Output of a DFT surrogate for real and hypothetical materials (not calculations).

Q: What does ML-DFT-r2SCAN give for Co₂Si (Pnma)?
A: The shear modulus is 112 GPa.

Task: estimate the ML-DFT-r2SCAN result for Sr3Bi2Ti3O12 (Ia-3d).
Answer: shear modulus 39 GPa

Task: estimate the ML-DFT-r2SCAN result for Hf₂Zr₄Pb₂GaC₄ (R3m).
Answer: shear modulus 86 GPa

Q: What does ML-DFT-r2SCAN give for CuBi₃O₆ (P1̄)?
A: The shear modulus is 29 GPa.

Task: estimate the ML-r2SCAN+rVV10 result for Cs2Sn3Ge6Te7Se7 (Cmc21).
Answer: shear modulus 10 GPa

Task: estimate the ML-DFT-r2SCAN result for La₂SrCu₄Al₃ (P4̄m2).
Answer: shear modulus 17 GPa

Q: What does ML-DFT-r2SCAN give for Ba₉Y₂Ge₆O₂₄ (R3̄)?
A: The shear modulus is 43 GPa.

Task: estimate the ML-DFT-r2SCAN result for FeMg₈Al₂ (C2/m).
Answer: shear modulus 27 GPa

Q: What does ML-r2SCAN+rVV10 give for La₂AgGaSe₅ (Cmc2₁)?
A: The shear modulus is 26 GPa.

Q: What does ML-DFT-r2SCAN give for Sc₄Rh₃Ga (R3̄m)?
A: The shear modulus is 46 GPa.

Q: What does ML-r2SCAN+U give for Sr15Cu8Sb8VO48 (P1)?
A: The shear modulus is 69 GPa.

Task: estimate the ML-DFT-r2SCAN result for BaRh₃In₂ (P6/mmm).
Answer: shear modulus 52 GPa